Calculated results with some random noise added

formula, symmetry, case, method, remark, result
zinc telluride, -, "Mn interstitial migration, charge state +2, unpaired electrons: 5", approximate r2SCAN meta-GGA, -, migration barrier (in all three dimensions) 0.58 eV
aluminum arsenide, -, "Zr interstitial migration, charge state +1, unpaired electrons: 3", approximate HSE06 hybrid DFT, "If the spin changes on the way, to 1 unpaired electrons, the barrier in r2SCAN could be as low as 1.82 eV", migration barrier (in all three dimensions) 2.38 eV
CdTe, F-43m, "vanadium migration by the interstitial mechanism, zinc-blende, charge +2, unpaired electrons: 3", approximate r2SCAN meta-GGA, "The search reached its limit of time before it had tried every likely hop, so a lower path is likelier than usual; By the program's test, r2SCAN's top is a crossing of two electronic states, and not a smooth saddle", migration barrier (in all three dimensions) 1 eV
gallium antimonide, -, "Fe interstitial migration, charge state +1, unpaired electrons: 3", approximate r2SCAN meta-GGA, "The search reached its limit of time before it had tried every likely hop, so a lower path is likelier than usual; The lowest form's or the saddle's largest moves, in the smaller cell and then in HSE06, add up to over 0.8 Å, so HSE06's value is less sure", migration barrier (in all three dimensions) 0.11 eV
diamond-cubic carbon, #227, "B–vacancy pair moving on the C sublattice, charge state -1, unpaired electrons: 2", approximate r2SCAN meta-GGA, -, migration barrier (in all three dimensions) 4.04 eV
polar orthorhombic hafnia, #29, "vanadium interstitial migration, charge state +2, unpaired electrons: 3", approximate r2SCAN meta-GGA, "r2SCAN's barrier changed by +0.32 eV from the smaller supercell to the larger, so it may not be converged in the cell's size", migration barrier (along [0 0 1]) 2.83 eV
bixbyite yttria, #206, "Al–vacancy pair moving on the Y sublattice, charge state -3", approximate HSE06 hybrid DFT, -, migration barrier (in all three dimensions) 1.86 eV